Estimated by a model fitted to DFT

## cubic BN, defect pair of a substitutional Be impurity at the B site and a substitutional Cu impurity at the B site
estimated hybrid DFT (HSE06) results
pair binding energy (neutral pair from neutral constituents, > 0 is attractive): 1.22 eV